Surrogate-model predictions

{"compound": "Pm-3m BaMoO3(100) on R-3 CaSnO3(0001)", "method": "estimated r²SCAN+rVV10", "remark": "this method failed a lab check: work of separation", "work of separation W_sep [J m-2]": 1.28}
{"compound": "BaAg2(011) on trigonal GeO2(10-10)", "method": "estimated r²SCAN+rVV10", "remark": "this method failed a lab check: work of separation", "work of separation W_sep [J m-2]": 2.5}
{"compound": "Cmcm YSi(010) on P63/mcm Y5Ge3(10-10)", "method": "estimated r²SCAN+rVV10", "work of separation W_sep [J m-2]": 1.85}
{"compound": "NdTe(100) on Al(111)", "method": "estimated r²SCAN+rVV10", "work of separation W_sep [J m-2]": 1.16}
{"compound": "Ho(10-10) on ScB12(100)", "method": "estimated r²SCAN+rVV10", "work of separation W_sep [J m-2]": 4}
{"compound": "SnO2-terminated BaSnO3(001)/La(001) interface", "method": "estimated r²SCAN+rVV10", "remark": "this method failed a lab check: a work of adhesion's change between two substrates", "work of separation W_sep [J m-2]": 2.74}
{"compound": "PdCu3(110) on RuB2(100)", "method": "estimated r²SCAN+rVV10", "work of separation W_sep [J m-2]": 3.63}
{"compound": "Fddd RuAl2(111) on P41212 TeO2(101)", "method": "estimated r²SCAN+rVV10", "work of separation W_sep [J m-2]": 2.15}
{"compound": "BaMoO3(111) on LaRhO3(110)", "method": "estimated r²SCAN+rVV10", "remark": "this method failed a lab check: work of separation", "work of separation W_sep [J m-2]": 3.97}
{"compound": "Sb2S3(100) on BaSiN2(010)", "method": "estimated r²SCAN+rVV10", "work of separation W_sep [J m-2]": 0.47}
{"compound": "Fm-3m Co(111) on I-43d Y2C3(110)", "method": "estimated r²SCAN+rVV10", "work of separation W_sep [J m-2]": 2.4}
{"compound": "Bi(0001) on ZnTe(111)B", "method": "estimated r²SCAN+rVV10", "remark": "this method failed a lab check: work of separation", "work of separation W_sep [J m-2]": 0.39}
{"compound": "P21212 Pd7Se4(010) on Fm-3m VN(100)", "method": "estimated r²SCAN+rVV10", "work of separation W_sep [J m-2]": 1.56}
{"compound": "Re(10-10) on NbRu(110)", "method": "estimated r²SCAN+rVV10", "work of separation W_sep [J m-2]": 5.37}
{"compound": "SrTiN2(001) on SnO(001)", "method": "estimated r²SCAN+rVV10", "work of separation W_sep [J m-2]": 0.52}
{"compound": "Si2N2O(110)/In(101) interface", "method": "estimated r²SCAN+rVV10", "remark": "this method failed its lab check", "work of separation W_sep [J m-2]": 1.11}
{"compound": "I-42d AgAlS2(110) on Pnma Ca2Sn(001)", "method": "estimated r²SCAN+rVV10", "work of separation W_sep [J m-2]": 1.24}
{"compound": "MgPd(110) on SnO2(110)", "method": "estimated r²SCAN+rVV10", "remark": "this method failed a lab check: work of separation", "work of separation W_sep [J m-2]": 1.95}
{"compound": "Pnnm PtGe2(010) on Pnma Ni2Si(101)", "method": "estimated r²SCAN+rVV10", "work of separation W_sep [J m-2]": 2.51}
{"compound": "R-3c AlF3(10-14) on R-3c IrF3(10-14)", "method": "estimated r²SCAN+rVV10", "work of separation W_sep [J m-2]": 2.79}
{"compound": "P6/mmm HfB2(0001) on P-3m1 CaI2(0001)", "method": "estimated r²SCAN+rVV10", "remark": "this method failed a lab check: work of separation", "work of separation W_sep [J m-2]": 0.42}
{"compound": "MgSiAs2(110) on Mg2NF(101)", "method": "estimated r²SCAN+rVV10", "work of separation W_sep [J m-2]": 1.26}
{"compound": "MgB2(10−11)/W(110) interface", "method": "estimated r²SCAN+rVV10", "remark": "this method has passed no lab check, and failed one on pairs that react", "work of separation W_sep [J m-2]": 4.27}
{"compound": "Pnma YF3(010) on P2/c ScTaO4(110)", "method": "estimated r²SCAN+rVV10", "work of separation W_sep [J m-2]": 1.07}
{"compound": "WN(0001) on Pd(110)", "method": "estimated r²SCAN+rVV10", "work of separation W_sep [J m-2]": 4.96}
{"compound": "P63/mmc TiSe(10-10) on Pm-3m TiRe(110)", "method": "estimated r²SCAN+rVV10", "work of separation W_sep [J m-2]": 3.07}
{"compound": "V(100) on YPt3(100)", "method": "estimated r²SCAN+rVV10", "work of separation W_sep [J m-2]": 6.52}
{"compound": "CoAl(100) on ThRh3(110)", "method": "estimated r²SCAN+rVV10", "work of separation W_sep [J m-2]": 5.17}
{"compound": "TiGa3(101) on PbO(100)", "method": "estimated r²SCAN+rVV10", "remark": "this method failed a lab check: work of separation", "work of separation W_sep [J m-2]": 0.47}
{"compound": "Cu(110) on GdAlO3(001)", "method": "estimated r²SCAN+rVV10", "remark": "this method failed a lab check: work of separation", "work of separation W_sep [J m-2]": 1.35}
{"compound": "MgPd(100) on TmMg(110)", "method": "estimated r²SCAN+rVV10", "work of separation W_sep [J m-2]": 3.39}
{"compound": "ZrRu(110) on MgB2(10-11)", "method": "estimated r²SCAN+rVV10", "work of separation W_sep [J m-2]": 3.28}